Throughout this document, values are a machine-learned model's estimates of what the named functional would produce, not calculations or measurements. Some random noise has been added.

For a system consisting of In(101)/rock salt-type TaN(110) with S at a dose of 1.3e15 cm^-2 between film and substrate (remark: not checked against measurements), the ML-estimated r2SCAN relaxed film-substrate work of separation is about 0.9 J/m².
In the case of a complex of one vacancy and one S and three Se on adjoining lattice sites in germanium, the overall cluster binding energy (all species neutral, positive when more stable than the fully separated parts) from ML-estimated HSE06 is 8.7 eV.
We report the ML-estimated r2SCAN+rVV10 relaxed work of separation (cost per unit area of detaching the film, with the impurity on the more favourable face) for rhombohedral perovskite-type LaAlO3(10-10) covered first with H at an areal density of 13.6 nm^-2 and then with Mo(110) (remark: this method failed a lab check: a work of adhesion's change between two substrates) as about 1.1 J/m².
In the case of SiGe, ordered as zinc blende (the real alloy is random) containing substitutional vanadium on the Si site and an extra Ni atom between lattice sites as nearest neighbours, the defect binding energy (pair and separate parts all uncharged, positive means bound) from ML-estimated HSE06 is 0.96 eV.
With the ML-estimated r2SCAN functional, the energy of segregation (dopant at the optimal interface site minus dopant in the semiconductor) for the MgIn/Si(001) interface with substitutional Ge (remark: an idealized interface) works out to about -0.27 eV.
Entry for the Ti3Rh5 (relaxed from COD 1523696)/Si(111) heterointerface hosting a substitutional N atom (remark: an idealized interface): ML-estimated r2SCAN segregation energy = about -2.2 eV.
What does ML-estimated HSE06 give for the pair dissociation energy (energy needed to split the neutral pair into isolated neutral defects) of the Sc interstitial adjacent to H occupying one P site in GaP? 2.8 eV.
We report the ML-estimated r2SCAN+rVV10 relaxed separation work for the Ag(001)/Al-ended 211 MAX-type Ti2AlC(0001) interface after the addition of an amount of N equivalent to 0.91 ML (remark: this method has passed no lab check, and failed one on pairs that react) as 2.20 J/m2.
The predicted pairing energy (isolated neutral defects minus neutral pair, positive if bound) for GaN (P63mc) containing the As_N substitutional defect and an extra Cr atom between lattice sites as nearest neighbours, using ML-estimated HSE06, is 1.40 eV.
Method: ML-estimated r2SCAN; property: segregation energy (minimum dopant energy over interface sites minus its energy within the semiconductor); structure: In occupying one Si site at the interface between Ir2Si and Si(110) (remark: an idealized interface); value: -1.77 eV.
For H at an interstitial site at the interface of Si(001) with an overlayer of amorphous Sc0.9Hf0.1O1.55 (remark: an idealized interface; a learned potential made the glass), the ML-estimated r2SCAN energy of segregation (dopant at the optimal interface site minus dopant in the semiconductor) is -1.0 eV.
